Calculated results with some random noise added

compound, space group, system, functional, remark, result
bixbyite indium sesquioxide, -, Ga_In-Ga_In pair, approximate hybrid DFT (HSE06), -, pairing energy for Ga_In (q = 0) + Ga_In (q = +1) -> (Ga_In-Ga_In) (q = +1) (isolated defects minus complex) 0.28 eV
rock-salt magnesia, -, Ga_Mg-H_i pair, approximate hybrid DFT (HSE06), -, pairing energy for Ga_Mg (q = +1) + H_i (q = +1) -> (Ga_Mg-H_i) (q = +2) (isolated defects minus complex) -0.82 eV
Cu2O, Pn-3m, Zn on Cu's site next to a vacancy of Cu, approximate hybrid DFT (HSE06), -, pairing energy for Zn_Cu (q = +1) + V_Cu (q = -1) -> (Zn_Cu-V_Cu) (q = 0) (isolated defects minus complex) 1.9 eV
diamond cubic Si, Fd-3m, In on Si's site next to In on Si's site, approximate hybrid DFT (HSE06), -, pairing energy for In_Si (q = 0) + In_Si (q = 0) -> (In_Si-In_Si) (q = 0) (isolated defects minus complex) 1.32 eV
m-hafnium dioxide, -, Nb_Hf-H_i pair, approximate hybrid DFT (HSE06), -, pairing energy for Nb_Hf (q = 0) + H_i (q = -1) -> (Nb_Hf-H_i) (q = -1) (isolated defects minus complex) 0.18 eV
quartz-type germanium oxide, -, Hf_Ge-Y_Ge pair, approximate hybrid DFT (HSE06), the host may rearrange around Hf_Ge–Y_Ge(+2); Y_Ge can rearrange into a lower defect; the host may rearrange around Y_Ge(+2); a lower state of Y_Ge(+2) may be missing, pairing energy for Fermi level at the host's own trapped hole's level (isolated defects minus complex) 0.59 eV
wurtzite aluminium nitride, P63mc, Hf_Al-S_N pair, approximate hybrid DFT (HSE06), -, pairing energy for EF at the CBM (isolated defects minus complex) 1.01 eV
HfSiO4, I41/amd, Ti on Hf's site next to Y on Hf's site, approximate hybrid DFT (HSE06), -, pairing energy for Ti_Hf (q = -2) + Y_Hf (q = -1) -> (Ti_Hf-Y_Hf) (q = -3) (isolated defects minus complex) -0.99 eV
4H-carborundum, -, Cl_C-Ga_Si pair, approximate hybrid DFT (HSE06), -, pairing energy for Cl_C (q = -1) + Ga_Si (q = -1) -> (Cl_C-Ga_Si) (q = -2) (isolated defects minus complex) 0.77 eV
hexagonal gallium(III) nitride, -, Li_Ga-H_i pair, approximate hybrid DFT (HSE06), -, pairing energy for Li_Ga (q = -2) + H_i (q = +1) -> (Li_Ga-H_i) (q = -1) (isolated defects minus complex) 2.7 eV
BN, F-43m, Si on B's site next to Si on B's site, approximate hybrid DFT (HSE06), -, pairing energy for Si_B (q = +1) + Si_B (q = +1) -> (Si_B-Si_B) (q = +2) (isolated defects minus complex) -0.88 eV
zinc-blende SiGe, -, "As_Si-C_Si pair, ordered mixed crystal", approximate hybrid DFT (HSE06), As_Si–C_Si(+1) can rearrange into a lower defect; C_Si(0) can rearrange into a lower defect, pairing energy for EF at midgap (isolated defects minus complex) 0.17 eV
zircon (ZrSiO4), -, N_O-P_Si pair, approximate hybrid DFT (HSE06), -, pairing energy for N_O (q = 0) + P_Si (q = +1) -> (N_O-P_Si) (q = +1) (isolated defects minus complex) 0.26 eV
A-type lanthanum(III) oxide, -, N_O-V_La pair, approximate hybrid DFT (HSE06), -, pairing energy for N_O (q = -1) + V_La (q = -3) -> (N_O-V_La) (q = -4) (isolated defects minus complex) -0.36 eV
zinc-blende gallium(III) arsenide, -, As_Ga-C_As pair, approximate hybrid DFT (HSE06), -, pairing energy for As_Ga (q = +2) + C_As (q = -1) -> (As_Ga-C_As) (q = +1) (isolated defects minus complex) 0.38 eV
beta-Ga2O3, C2/m, Zr on Ga's site next to interstitial H, approximate hybrid DFT (HSE06), -, pairing energy for neutral pair from neutral constituents (isolated defects minus complex) 0.18 eV
hafnium zirconate, Pc, "Al_Zr-Al_Zr pair, ordered mixed crystal", approximate hybrid DFT (HSE06), the host may rearrange around Al_Zr–Al_Zr(0), pairing energy for Al_Zr (q = 0) + Al_Zr (q = 0) -> (Al_Zr-Al_Zr) (q = 0) (isolated defects minus complex) 1.17 eV
2H-molybdenum(IV) sulfide, P63/mmc, F_S-P_S pair, approximate hybrid DFT (HSE06), -, pairing energy for F_S (q = +1) + P_S (q = -1) -> (F_S-P_S) (q = 0) (isolated defects minus complex) 0.78 eV
rhombohedral lanthanum aluminum oxide, -, V_O-V_O pair, approximate hybrid DFT (HSE06), -, pairing energy for V_O (q = +1) + V_O (q = +1) -> (V_O-V_O) (q = +2) (isolated defects minus complex) 0.33 eV
diamond (carbon), -, Si_C-Sn_C pair, approximate hybrid DFT (HSE06), -, pairing energy for Si_C (q = 0) + Sn_C (q = 0) -> (Si_C-Sn_C) (q = 0) (isolated defects minus complex) -3.18 eV
beta-trisilicon tetranitride, -, C_N-Mg_Si pair, approximate hybrid DFT (HSE06), C_N–Mg_Si can rearrange into a lower defect, pairing energy for C_N (q = 0) + Mg_Si (q = -1) -> (C_N-Mg_Si) (q = -1) (isolated defects minus complex) 0.7 eV
zinc-blende gallium(III) phosphide, F-43m, Mg_Ga-V_Ga pair, approximate hybrid DFT (HSE06), Mg_Ga–v_Ga(-1) can rearrange into a lower defect; Mg_Ga–v_Ga can rearrange into a lower defect; v_Ga can rearrange into a lower defect, pairing energy for Mg_Ga (q = -1) + V_Ga (q = 0) -> (Mg_Ga-V_Ga) (q = -1) (isolated defects minus complex) 0.54 eV
α-quartz silicon dioxide, P3221, Sn_Si-Na_i pair, approximate hybrid DFT (HSE06), the host may rearrange around Sn_Si–Na_i(-1); the host may rearrange around Na_i(-1), pairing energy for Sn_Si (q = 0) + Na_i (q = -1) -> (Sn_Si-Na_i) (q = -1) (isolated defects minus complex) 3.56 eV
cubic Sc2O3, Ia-3, F on O's site next to Mg on Sc's site, approximate hybrid DFT (HSE06), -, pairing energy for neutral pair from neutral constituents (isolated defects minus complex) 5.3 eV
alpha-aluminium oxide, R-3c, Hf_Al-La_Al pair, approximate hybrid DFT (HSE06), -, pairing energy for EF at midgap (isolated defects minus complex) 0.55 eV
monoclinic ZrO2, P21/c, F on O's site next to Nb on Zr's site, approximate hybrid DFT (HSE06), -, pairing energy for F_O (q = +1) + Nb_Zr (q = -1) -> (F_O-Nb_Zr) (q = 0) (isolated defects minus complex) 0.19 eV
wurtzite zinc(II) oxide, -, Al_Zn-Na_Zn pair, approximate hybrid DFT (HSE06), a level of Na_Zn may be missing, pairing energy for neutral pair from neutral constituents (isolated defects minus complex) 2.7 eV
C-type yttrium(III) oxide, -, Zr_Y-H_i pair, approximate hybrid DFT (HSE06), -, pairing energy for EF at midgap (isolated defects minus complex) -0.71 eV
romarchite (stannous oxide), -, Ga_Sn-N_O pair, approximate hybrid DFT (HSE06), -, pairing energy for Ga_Sn (q = +1) + N_O (q = -1) -> (Ga_Sn-N_O) (q = 0) (isolated defects minus complex) 0.55 eV